Estimates only: a machine-learned model predicted what each named method would give, and no value below is a calculation or measurement. Some random noise has been added.

The ML-HSE06 number for the overall cluster binding energy (all species neutral, positive when more stable than the fully separated parts) of a cluster of one Mg and two P substituted next to a vacancy in Ge (Fd-3m) is 5.2 eV.
Here the pairwise binding energy for a single Sc interstitial and interstitial Zr in adjacent positions in the Si (Fd-3m) lattice (remark: all defects neutral) is given by ML-HSE06 as 1.8 eV.
Our ML-HSE06 estimate of the incremental interstitial binding energy for interstitial S held at the Zn2V complex in Si (remark: all defects neutral) is about 5.9 eV.
According to ML-HSE06, the pair dissociation energy (energy needed to split the neutral pair into isolated neutral defects) for a substitutional Cl atom in the first coordination shell of substitutional In in silicon equals 1.9 eV.
The stepwise interstitial binding energy for the defect in Ge made by adding one Cu atom in an interstitial position to a vacant site bordered by three B in substitutional positions (remark: all defects neutral), according to ML-HSE06, is about 2.79 eV.
Estimated total association energy (energy released when the vacancy and all dopants come together, all species neutral) for a single Te2Sn2V defect in Ge (ML-HSE06): 5.6 eV.
If you need the association energy (energy released on pairing, with all species neutral) for Cr at an interstitial site paired with Zn at an interstitial site at nearest-neighbour distance in Ge (Fd-3m), ML-HSE06 gives 1.0 eV.
